# Predictions of a model fitted to DFT for materials that may not exist

When orthorhombic HfScP [Pnma] is calculated with ML-DFT-r2SCAN, the shear modulus of elasticity is 77 GPa.

We ran ML-HSE06+SOC on the InGaAs (In content 43.75%)–AlPSb (Sb content 12.5%) heterointerface grown on GaAs(001) (remark: this method failed a lab check) and found that its E_c(second layer) - E_c(first layer) is 0.09 eV.

We ran ML-r2SCAN with HSE06 band edges on 3C-SiC(110) contacted by Ni3B (remark: this method failed a lab check) and found that its Schottky barrier to the conduction band is 0.61 eV.

We ran ML-DFT-r2SCAN on orthorhombic Y3GaSi3 [Imm2] and found that its direction-averaged coefficient of linear thermal expansion (CLTE) at 300 K is 10.3 ×10⁻⁶ K⁻¹.

When a (2-1-12)-oriented trigonal LaCu3Se3 surface [P-31m] is calculated with ML-r2SCAN+rVV10, the surface energy per unit area is 0.48 J/m2.

We ran ML-r2SCAN with hybrid band edges on an a-BaCaO2/GaN stack (remark: a learned potential made the glass; this method failed a lab check) and found that its conduction-band offset ΔE_c (insulator relative to the semiconductor) is 0.94 eV.

When As–Te glass (25 at.% As and 75 at.% Te) is calculated with an ML model of a learned potential, the ρ is 5.62 g/cm^3.

When Ca3BeHgSO7 [C2/c] is calculated with ML-r2SCAN+rVV10 (remark: without LO-TO splitting), the highest optical phonon frequency at Γ is 1092 cm-1.

We ran ML-r2SCAN+rVV10 on Ge0.35As0.11Sb0.09Te0.45 glass (remark: a learned potential made the glass) and found that its formation energy is 0.07 eV atom⁻¹.

When monoclinic MgBe5O6 [C2/m] (temperature: 300) is calculated with ML-DFT-r2SCAN, the κ_L (avg., isotopically pure, 300 K, r2SCAN-BTE) is 48 W m-1 K-1.

We ran ML-r2SCAN+rVV10 on an I41/amd WB(001)/Pm-3m MgAg(100) stack (remark: this method failed a lab check) and found that its work of separation per unit area is 2.50 J/m2.

When YV on amorphous ZrO2 is calculated with ML-DFT-r2SCAN (remark: a learned potential made the glass), the unrelaxed work of separation is 4.23 J/m2.

We ran ML-DFT-HSE06 on a (011)-oriented triclinic Cu4P3Se4 surface [P-1] (from the bulk band edges) and found that its valence band maximum below the vacuum level is 5.50 eV.

We ran ML-DFT-r2SCAN on Nb/Ru site exchange in rhombohedral YNb3Cu2Ni4Ru6 [R3m] (charge: 0) and found that its total energy change on exchanging the positions of two nearby atoms is 0.17 eV.

We ran ML-r2SCAN+rVV10 on amorphous P62C38 at 2.417 g/cm³ (remark: a learned potential made the glass) and found that its Young's modulus is 154 GPa.

When a (110)-oriented tetragonal Sc4FGa3 surface [P4/mmm] is calculated with ML-r2SCAN+rVV10, the work function Φ is 3.62 eV.